Surrogate-model predictions

crystal	theory	separation work [J m⁻²]
Cmcm ScGe(001) on P-3m1 Ag2F(10-10)	estimated r2SCAN+rVV10	2.54
orthorhombic IrGe(001)/rhombohedral Y$_2$C(10$\bar{1}$4)	estimated r2SCAN+rVV10	2.88